Machine-learning estimates, not calculations

Crystal, Space group, System, Method, Remark, Result
monoclinic HfO2, P21/c, single Ta atom replacing Hf adjacent to substitutional Be on the Hf site, ML-HSE06, shallow levels aren't counted, E(-2/-3) − E_VBM 5.54 eV
fluorite CeO2, -, Mg on the Ce sublattice and Ag at a site normally held by Ce on neighbouring sites, ML-estimated HSE06, shallow levels aren't counted, transition level for -2/-3 relative to the VBM 1.41 eV
2H-AlN, -, single Mn interstitial with Sb on the Al sublattice as its nearest neighbour, estimated HSE06, shallow levels aren't counted, transition level above valence band (-1/-2) 5.36 eV
sinoite (Si2N2O), -, Sc on Si's site next to interstitial Ni, surrogate HSE06, shallow levels aren't counted, transition level for 0/-1 relative to the VBM 3.37 eV